Surrogate-model predictions

orthorhombic SrSi6N8(100) covered by cubic SrTe(100) was studied in estimated r²SCAN+rVV10, where its work of separation per unit area equals 1.3 J/m2.
a Ba(110) coating on MoN(0001) (δ-MoN type) was studied in estimated r²SCAN+rVV10 (remark: this method has passed no lab check, and failed one on pairs that react), where its interface separation energy equals 2.67 J/m2.